tetragonal YSi2 (001)/fcc Ni (111) / ML-r²SCAN+rVV10 (remark: this method failed a lab check) / ideal work of separation (W_sep) 3.74 J/m2
Ru (0001) on a SrO-terminated SrTiO3 (001) (cubic perovskite structure) substrate / ML-r²SCAN+rVV10 (remark: this method failed a lab check) / separation work 0.88 J/m2